{"compound": "Al₂F₁₀O₂₄Sb₈Zr₃", "space_group": "P1̄", "system": "(2̄11) facet", "method": "ML-r2SCAN+rVV10", "ionization energy [eV]": 7.88}
{"compound": "Bi₂InO₆Sc", "space_group": "R3", "system": "(0001) facet", "method": "ML-DFT-r2SCAN", "ionization energy [eV]": 4.93}
{"compound": "CaBe3Te4", "space_group": "P-43m", "system": "(100) surface", "method": "ML-r2SCAN+rVV10", "ionization energy [eV]": 5.30}
{"compound": "B₂CO", "space_group": "Pmn2₁", "system": "(110) facet", "method": "ML-DFT-r2SCAN", "ionization energy [eV]": 5.44}
{"compound": "RaAl2O(BO3)2", "space_group": "R32", "system": "(10-14) surface", "method": "ML-DFT-r2SCAN", "ionization energy [eV]": 5.96}
{"compound": "CaMg4Te5", "space_group": "P63/mmc", "system": "(20-21) surface", "method": "ML-DFT-r2SCAN", "ionization energy [eV]": 5.06}
{"compound": "AsGa₃SeTe₂", "space_group": "C2/m", "system": "(131) facet", "method": "ML-r2SCAN+rVV10", "ionization energy [eV]": 5.42}
{"compound": "Na₂Se₄ZnZr", "space_group": "Cm", "system": "(112̄) facet", "method": "ML-r2SCAN+rVV10", "ionization energy [eV]": 5.27}